Estimates for ideal, clean interfaces

* I41/amd Sn(100) on I41/amd YPO4(110): ML-predicted r2SCAN+rVV10 (remark: this method failed a lab check: work of separation) ideal work of separation (W_sep) 0.36 J m-2
* P6/mmm iron monostannide (0001)/P4₂/mnm magnesium fluoride (101) stack: ML-predicted r2SCAN+rVV10 (remark: this method failed a lab check: work of separation) ideal work of separation (W_sep) 0.63 J m-2
* Pnma Fe3C(110) on I41/amd Sn(110): ML-predicted r2SCAN+rVV10 ideal work of separation (W_sep) 2.11 J m-2
* beryllium oxide (112̄0) covered by ruthenium aluminide (110): ML-predicted r2SCAN+rVV10 (remark: this method failed a lab check: a work of adhesion's change between two substrates) separation work 1.05 J m-2